Estimates from a network trained on simulations for possibly hypothetical materials (not first-principles results)

ML-r²SCAN run on Th₆RuZn in I4/mmm finished: interband ε2 (5 eV) = 6.8
ML-r2SCAN+rVV10 run on P1̄ Fe₃Al₂Si₃ (001) on top of Fm3̄m BaS (100) finished: shortest distance across = 2.3 Å
ML-r2SCAN+U run on Zn3Fe9O16 in P2 finished: largest atomic moment = 4 μB
ML-r²SCAN run on La₃Rh₂Ge₄ in C2/m finished: least unscreened plasma energy over polarisations = 2.1 eV
ML-HSE06, of the electrons alone, at long wavelengths run on Ba₆Cu₃I₂BrO₆ in C2/c finished: birefringence = 0.03
ML-r2SCAN shifted to the HSE06 gap+SOC run on CaPr₂Se₄ in R3̄m finished: onset of direct absorption at 10 per μm = 3.0 eV
ML-r2SCAN+U run on Fe3(SbO4)2(O2)4 in P1 finished: log moment slope with log volume = 0.1
ML-r²SCAN run on Ba₂CdB₆O₁₂ in R3̄c finished: hole mass (in the ab plane) = 1.9 m_e
ML-r2SCAN+rVV10 run on CuZn (110)/Ta₂Si (112) (remark: this method failed a lab check) finished: contact angle = 5 degrees
ML-GGA-PBEsol run on Ca₂LuGa₁₅Cu₂Pd₃ in R3̄m finished: volume = 17 Å³/atom
ML-r2SCAN shifted to the HSE06 gap run on BaNpO₂N in P4/mmm finished: refractive index at 589 nm (across c) = 2.5
ML-r²SCAN run on BaSrP₄N₈ in P3̄1m finished: vibrational free energy (298 K) = 80 meV/atom
ML-r2SCAN+U run on TaV(NbO₄)₂ in P1 finished: predicted least direct gap slope with log volume = 1.5 eV
ML-r2SCAN+rVV10 run on Im-3m Na(110) on Cmmm Ta5B6(111) finished: contact potential = -1.7 eV
ML-r²SCAN run on YCd₆Hg₃Mo₃S₁₅ in P6₃/mcm finished: highest longitudinal phonon frequency at gamma = 391 cm-1
ML-r2SCAN+rVV10 run on I4̄2d CuAlS₂ (101) on top of P4₂/mnm MgH₂ (100) finished: shortest distance across = 1.6 Å